- triclinic LaInSi4Ge2O15 [P-1, No. 2]: ML-r2SCAN meta-GGA (remark: without LO-TO splitting) ω_max(Γ) 1097 1/cm